| formula | method | remark | static relative permittivity ε_r |
|---|---|---|---|
| glassy SiAlON (23.6 at.% Si, 13.8 at.% Al, 51.9 at.% O and 10.6 at.% N) | ML-r2SCAN | a learned potential made the glass | 6.0 |
| amorphous Na41Si31B28 oxide | ML-r2SCAN | a learned potential made the glass | 5.5 |
| glassy TaHfAlSiON (23.6 at.% Ta, 4.6 at.% Hf, 3.3 at.% Al, 1.7 at.% Si, 47.4 at.% O and 19.4 at.% N) | ML-r2SCAN | a learned potential made the glass | 20 |
| amorphous H59Ca41 oxynitride with 43% N | ML-r2SCAN | a learned potential made the glass | 12 |